Output of a DFT surrogate for possibly hypothetical materials.

P2_1/c zirconia(11-1)/I4/mmm bismuth oxyselenide (101) stack
functional: ML-r2SCAN+rVV10 with HSE06 band edges
valence band discontinuity ΔE_v (positive if higher in ZrO2): -2.48 eV